According to ML-r2SCAN, Au3Ca on amorphous ZrO2 (remark: a learned potential made the glass) has a unrelaxed work of separation of 1.75 J/m².
At the ML-r2SCAN level, crystalline Mo₃Zr/Al₂O₃ (remark: a learned potential made the glass) shows a unrelaxed work of separation of 2.98 J/m².